Output of a DFT surrogate.

| crystal | space group | system | functional | result |
|---|---|---|---|---|
| monoclinic InGeS3 | C2/m, #12 | (100) slab, from the bulk band edges | ML-r2SCAN+rVV10 | ionization potential (IP) 5.87 eV |
| orthorhombic Hg15Ga15Zn2Sr8Ba6 | Cmmm, #65 | - | ML-r2SCAN meta-GGA | shear modulus of elasticity 21.7 GPa |